{"formula": "barium aluminum silicide Ba₃Al₄Si₂", "sg": "C2/m, no. 12", "xc": "ML-r2SCAN", "plasma frequency [eV]": 2.40}
{"formula": "intermetallic AgTa₆Rh₂", "sg": "C2/m, no. 12", "xc": "ML-r2SCAN", "plasma frequency [eV]": 3.79}
{"formula": "yttrium niobium tin silicide Y₂Nb₂SnSi", "sg": "Immm, no. 71", "xc": "ML-r2SCAN", "plasma frequency [eV]": 3.11}
{"formula": "intermetallic Ca₄RuPt", "sg": "C2/c, no. 15", "xc": "ML-r2SCAN", "plasma frequency [eV]": 2.39}